Estimated by a model fitted to DFT

- monoclinic HfO2, Lu atom occupying a Hf lattice site complexed with an Al atom occupying a Hf lattice site: ML-predicted HSE binding energy E_b (Fermi level in the middle of the gap, energy released on pairing) -0.01 eV
- corundum (Al2O3), P atom occupying an Al lattice site complexed with a Mg atom occupying an Al lattice site: estimated HSE binding energy E_b (neutral pair from neutral constituents, energy released on pairing) 4.45 eV